According to ML-r2SCAN+rVV10, a-Al2O3–Nb2O5–In2O3 (54 mol% Al2O3, 31 mol% Nb2O5, 15 mol% In2O3) (remark: a learned potential made the glass) has a mean coordination of the cations of 5.13.
According to ML-r2SCAN+rVV10, a-Hf0.55Na0.23Si0.22O0.74N0.61 (remark: a learned potential made the glass) has a mean coordination of the cations of 5.27.
According to ML-r2SCAN+rVV10, a-Ga2O3–ZnO–SnO2 (33.3 mol% Ga2O3, 53.3 mol% ZnO, 13.3 mol% SnO2) (remark: a learned potential made the glass) has a mean coordination of the cations of 4.56.
At the ML-r2SCAN+rVV10 level, a-SiO2–CaO–HfO2 (50 mol% SiO2, 39 mol% CaO, 11 mol% HfO2) (remark: a learned potential made the glass) shows a mean coordination of the cations of 5.09.
According to ML-r2SCAN+rVV10, a-ZrO2–HfO2–Sc2O3 (57.7 mol% ZrO2, 39.2 mol% HfO2, 3.1 mol% Sc2O3) (remark: a learned potential made the glass) has a mean coordination of the cations of 6.49.
At the ML-r2SCAN+rVV10 level, a-ZrO2–Al2O3–ZnO (75.4 mol% ZrO2, 9.3 mol% Al2O3, 15.3 mol% ZnO) (remark: a learned potential made the glass) shows a mean coordination of the cations of 5.91.
According to ML-r2SCAN+rVV10, a-SiO2–Ta2O5–B2O3 (67.5 mol% SiO2, 17.9 mol% Ta2O5, 14.6 mol% B2O3) (remark: a learned potential made the glass) has a mean coordination of the cations of 4.13.
At the ML-r2SCAN+rVV10 level, a-Al0.44W0.32Zr0.24O1.48N0.42 (remark: a learned potential made the glass) shows a mean coordination of the cations of 5.06.
According to ML-r2SCAN+rVV10, amorphous Si42Mo34Ba24 oxide (remark: a learned potential made the glass) has a mean coordination of the cations of 5.29.
According to ML-r2SCAN+rVV10, amorphous Ga59Al21Ag20 oxide (remark: a learned potential made the glass) has a mean coordination of the cations of 4.60.
According to ML-r2SCAN+rVV10, a-TiO2–Nb2O5–WO3 (57.3 mol% TiO2, 22 mol% Nb2O5, 20.7 mol% WO3) (remark: a learned potential made the glass) has a mean coordination of the cations of 5.46.
At the ML-r2SCAN+rVV10 level, a-Ta2O5–Nb2O5–SrO–ZrO2 (35.5 mol% Ta2O5, 29.8 mol% Nb2O5, 26.4 mol% SrO, 8.3 mol% ZrO2) (remark: a learned potential made the glass) shows a mean coordination of the cations of 5.99.